# Approximate values from a learned model for materials that may not exist (not simulated directly)

Ba4LaB4Ru6C4 in C2/m by ML-r2SCAN meta-GGA => K/G 2.5
Ni3O16Te2V3 in Cm by ML-r²SCAN+U => K/G 1.8
Y3AlZr3 in C2/m by ML-r2SCAN meta-GGA => K/G 2.0
MgRh2Zr in Fm-3m by ML-r2SCAN meta-GGA => K/G 2.3
Al9NiSr in P63/mmc by ML-r2SCAN meta-GGA => K/G 1.9
Zr2IrCu in Fm-3m by ML-r2SCAN meta-GGA => K/G 4.3
SbSi3Zr2 in Cmcm by ML-r2SCAN meta-GGA => K/G 1.3
Ag2Si2Tb in I4/mmm by ML-r2SCAN meta-GGA => K/G 1.8
As2GeU in P63/mmc by ML-r2SCAN meta-GGA => K/G 1.6
La2Ru7Zn8 in P42/m by ML-r2SCAN meta-GGA => K/G 3.1
Ca3In2Pd3Sn in Amm2 by ML-r2SCAN meta-GGA => K/G 2.8
ErHgGa in P-62m by ML-r2SCAN meta-GGA => K/G 1.7